Surrogate-model predictions

Substitutional calcium on the aluminum site paired with substitutional indium on the aluminum site in α-aluminum(III) oxide (space group R-3c, #167) was studied in estimated HSE06, where its binding energy of the complex (Ca<sub>Al</sub>′ + In<sub>Al</sub>′′ → (Ca<sub>Al</sub>–In<sub>Al</sub>)′′′, energy cost of separating the pair) equals -0.46 eV.